Machine-learning estimates, not calculations

{"compound": "ZnSnP2(110) covered by PtSn2(110)", "method": "surrogate r2SCAN+rVV10", "remark": "this method failed a lab check: work of separation", "work of separation W_sep [J m-2]": 1.03}
{"compound": "TlBiTe2(10-14) covered by OsSi(100)", "method": "surrogate r2SCAN+rVV10", "work of separation W_sep [J m-2]": 2.02}
{"compound": "cubic ZrO2(110) covered by YGa2(0001)", "method": "surrogate r2SCAN+rVV10", "remark": "this method failed a lab check: work of separation", "work of separation W_sep [J m-2]": 2.19}
{"compound": "P42/mnm V8N(100) on I41/amd MoB(001)", "method": "surrogate r2SCAN+rVV10", "work of separation W_sep [J m-2]": 5.99}
{"compound": "Fd-3m LiGa(110) on Fm-3m CoSi2(110)", "method": "surrogate r2SCAN+rVV10", "work of separation W_sep [J m-2]": 2.16}
{"compound": "GaF3(01-12) covered by cubic HfO2(111)", "method": "surrogate r2SCAN+rVV10", "work of separation W_sep [J m-2]": 0.79}
{"compound": "Al3Sc(111) on ZrN(110) (rock salt structure)", "method": "surrogate r2SCAN+rVV10", "remark": "this method has passed no lab check, and failed one on pairs that react", "work of separation W_sep [J m-2]": 2.97}
{"compound": "Ti3AlC(100) covered by HfSi(110)", "method": "surrogate r2SCAN+rVV10", "work of separation W_sep [J m-2]": 3.12}
{"compound": "Cu(100) covered by PtSn2(110)", "method": "surrogate r2SCAN+rVV10", "work of separation W_sep [J m-2]": 2.32}
{"compound": "Pm-3m MgAu(111) on P-3m1 Ta2C(0001)", "method": "surrogate r2SCAN+rVV10", "work of separation W_sep [J m-2]": 3.08}
{"compound": "Ba2PbO4(110) covered by AlSb(110)", "method": "surrogate r2SCAN+rVV10", "work of separation W_sep [J m-2]": 1.9}
{"compound": "MgAl2C2(0001) covered by LaRh(010)", "method": "surrogate r2SCAN+rVV10", "remark": "this method failed a lab check: work of separation", "work of separation W_sep [J m-2]": 1.59}